Machine-learning estimates for real and hypothetical materials (not first-principles results)

ML-r2SCAN+D3 gives S0.48Ga0.21Sb0.19Si0.12 glass (remark: a learned potential made the glass) an estimated electronic gap not counting tail states of 1.69 eV.